Nominal ML-estimated indentation hardness of Ag1.99Cu0.01Zn0.88Fe0.12GeS4: 325 HV

Nominal ML-estimated indentation hardness of the manganese copper silicide MnCuSi3: 554 HV